Provenance: each value below was estimated by a machine-learned model emulating the named method, and none was calculated or measured. Some random noise has been added.

The short answer is that the surrogate r2SCAN best-site segregation energy for an extra silver atom between lattice sites sitting between the CuS₂ (relaxed from COD 9000742) film and the Si(110) surface (remark: an idealized interface) is -2.39 eV.
We report the surrogate HSE06 binding energy (positive if they attract) (between neutral defects) for a Bi–O defect pair (Bi<sub>O</sub>–O<sub>i</sub>) in bixbyite indium(III) oxide (Ia-3) as about 3.18 eV.
System: the V_O-Pd_Si complex in disilicon dinitride oxide (Si2N2O) (#36); functional: surrogate HSE06; binding energy (positive if they attract) (between neutral defects): 4.8 eV.
When sodium substituting for lanthanum adjacent to molybdenum substituting for lanthanum (Na_La–Mo_La) in hexagonal La2O3 is treated with surrogate HSE06, the Eb for neutral defects (isolated defects minus complex) is about 1.57 eV.
For AgMg(110) in contact with MoB(112) (α-MoB type) across an interface containing carbon at a dose of 1.3e15 cm^-2 (remark: this method has passed no lab check, and failed one on pairs that react), the separation energy per unit area (after relaxation, impurity kept on the side that minimizes the energy) at the surrogate r2SCAN+rVV10 level of theory is 1.70 J/m².
